Compound; Symmetry; Case; Method; r2SCAN-calculated oxygen adsorption energy ΔE_O [eV]
Sn2As5; C2/m; (5 1 -2) face; ML-r2SCAN; 0.86